orthorhombic CaPb$_{3}$S$_{4}$ (No. 65), T = 300 K by ML-r2SCAN+rVV10 => κ$_{L}$ (isotopically pure) 1.8 W/m-K
tetragonal NaCd$_{2}$AlTe$_{4}$ (No. 121), temperature: 300 by ML-r2SCAN+rVV10 => directionally averaged lattice thermal conductivity κ$_{l}$ at 300 K for a monoisotopic composition (Peierls–Boltzmann equation, r2SCAN) 1.5 W/m-K
monoclinic SbS$_{2}$ (No. 5), T = 300 K by ML-r2SCAN+rVV10 => κ$_{L}$ (isotopically pure) 1.3 W/m-K
MgZnTi2O6 (R3) by ML-r2SCAN => directionally averaged lattice thermal conductivity κ$_{l}$ at 300 K for a monoisotopic composition (Peierls–Boltzmann equation, r2SCAN) 6 W/m-K
monoclinic In$_{2}$AlSbSe$_{3}$ (No. 8) by ML-r2SCAN+rVV10 => directionally averaged lattice thermal conductivity κ$_{l}$ at 300 K for a monoisotopic composition (Peierls–Boltzmann equation, r2SCAN) 4 W/m-K
monoclinic NbSe$_{4}$ (No. 15), T = 300 K by ML-r2SCAN+rVV10 => κ$_{L}$ (isotopically pure) 2.9 W/m-K
triclinic Sc$_{2}$Ga$_{2}$Sb$_{2}$C$_{2}$S$_{3}$O$_{14}$ (No. 2) by ML-r2SCAN => directionally averaged lattice thermal conductivity κ$_{l}$ at 300 K for a monoisotopic composition (Peierls–Boltzmann equation, r2SCAN) 1.7 W/m-K
rhombohedral GeNb$_{2}$O$_{6}$ (No. 160), T = 300 K by ML-r2SCAN => κ$_{L}$ (isotopically pure) 2.0 W/m-K